Machine-learning estimates, not calculations

A complex of F on the C site and a Ge atom occupying a C site in cubic diamond (C) was studied in surrogate HSE06 (remark: shallow levels aren't counted), where its -1/-2 thermodynamic level (from VBM) equals 4.41 eV.

Within ML-predicted HSE06, Ca substituting for In paired with a Cr_i interstitial in bixbyite In2O3 (remark: shallow levels aren't counted) is found to have a (+2/+1) level measured from the valence band maximum of 1.81 eV.